Learned estimates of DFT results for real and hypothetical materials (not simulated directly):

With ML-r2SCAN+SOC, we obtain for Rb4Sr9Sb7IrO24 (C2) a CB spin splitting of 4 meV.
With ML-r2SCAN+SOC, we obtain for C13H19ClO3 (P21) a CB spin splitting of 0 meV.